Estimated by a model fitted to DFT

compound & functional & remark & result \\
\hline
P6/mmm TaB2(10-11) on R-3m Bi(01-12) & ML-estimated r²SCAN+rVV10 & - & interface separation energy 1.3 J m⁻² \\
tetragonal NbTe$_4$(100) on a B2 PrHg(110) substrate & ML-estimated r²SCAN+rVV10 & - & interface separation energy 1.5 J m⁻² \\
cubic BaS(100) on a hexagonal CdSe(10$\bar{1}$0) substrate & ML-estimated r²SCAN+rVV10 & - & interface separation energy 0.6 J m⁻² \\
AlB2-type YbSi$_2$(10$\bar{1}$1) on a rhombohedral SrCN$_2$(01$\bar{1}$2) substrate & ML-estimated r²SCAN+rVV10 & this method failed a lab check: work of separation & interface separation energy 1 J m⁻² \\
hexagonal Co(10$\bar{1}$1) on a zircon-type TaBO$_4$(110) substrate & ML-estimated r²SCAN+rVV10 & this method failed a lab check: work of separation & interface separation energy 1.4 J m⁻² \\
hexagonal Ti$_2$GaC(0001) on a cubic Cu$_3$NbS$_4$(110) substrate & ML-estimated r²SCAN+rVV10 & this method failed a lab check: work of separation & interface separation energy 2.7 J m⁻² \\
cubic perovskite KTaO$_3$(100) on a cubic NaCl(110) substrate & ML-estimated r²SCAN+rVV10 & - & interface separation energy 0.7 J m⁻² \\
orthorhombic PbO(100) on an orthorhombic SiS$_2$(100) substrate & ML-estimated r²SCAN+rVV10 & - & interface separation energy 0.2 J m⁻² \\
Fm-3m Pt(110) on Pm-3m ScPd3(100) & ML-estimated r²SCAN+rVV10 & - & interface separation energy 4.4 J m⁻² \\
hexagonal TaSi$_2$(10$\bar{1}$1) on a cubic SrTe(100) substrate & ML-estimated r²SCAN+rVV10 & this method failed a lab check: work of separation & interface separation energy 0.6 J m⁻² \\
Sn(100) in contact with NaTaO$_3$(010) & ML-estimated r²SCAN+rVV10 & this method failed a lab check: a work of adhesion's change between two substrates & work of interfacial separation per unit area 0.5 J m⁻² \\
Ag(111) in contact with YSi(111) & ML-estimated r²SCAN+rVV10 & this method has passed no lab check, and failed one on pairs that react & work of interfacial separation per unit area 1.7 J m⁻² \\
F-43m AlSb(110) on I4/mmm Tb2O2Te(103) & ML-estimated r²SCAN+rVV10 & - & interface separation energy 0.8 J m⁻² \\
A15 Nb$_3$Au(111) on a hexagonal LiPd(0001) substrate & ML-estimated r²SCAN+rVV10 & - & interface separation energy 3.7 J m⁻² \\
hexagonal AuSn(10$\bar{1}$1) on a tetragonal BAsO$_4$(100) substrate & ML-estimated r²SCAN+rVV10 & this method failed a lab check: work of separation & interface separation energy 0.5 J m⁻² \\
rhombohedral YOF(0001) on a trigonal Se(10$\bar{1}$0) substrate & ML-estimated r²SCAN+rVV10 & - & interface separation energy 0.3 J m⁻² \\
hexagonal CdS(0001)A on an InSe(0001) (P$\bar{6}$m2) substrate & ML-estimated r²SCAN+rVV10 & - & interface separation energy 0.3 J m⁻² \\
cubic KMgF$_3$(100) on an orthorhombic Rb$_2$Se$_3$(010) substrate & ML-estimated r²SCAN+rVV10 & - & interface separation energy 0.5 J m⁻² \\
3C-Ag(111) on a tetragonal Ta$_5$Si$_3$(211) substrate & ML-estimated r²SCAN+rVV10 & - & interface separation energy 2.4 J m⁻² \\
tetragonal Hf$_2$Si(001) on a hexagonal Nb$_3$S$_4$(10$\bar{1}$0) substrate & ML-estimated r²SCAN+rVV10 & - & interface separation energy 2.7 J m⁻² \\
ζ-Fe2N-type V$_2$C(110) on a tetragonal LaOF(100) substrate & ML-estimated r²SCAN+rVV10 & this method failed a lab check: work of separation & interface separation energy 2 J m⁻² \\
Co2Si-type Ni$_2$Ge(100) on a monoclinic Ca$_3$V$_2$O$_8$(100) substrate & ML-estimated r²SCAN+rVV10 & this method failed a lab check: work of separation & interface separation energy 1 J m⁻² \\
orthorhombic TiSi(110) on a face-centered cubic Pd(110) substrate & ML-estimated r²SCAN+rVV10 & - & interface separation energy 3.9 J m⁻² \\
body-centered cubic Nb(110) on a hexagonal YCuO$_2$(10$\bar{1}$0) substrate & ML-estimated r²SCAN+rVV10 & this method failed a lab check: work of separation & interface separation energy 2.2 J m⁻² \\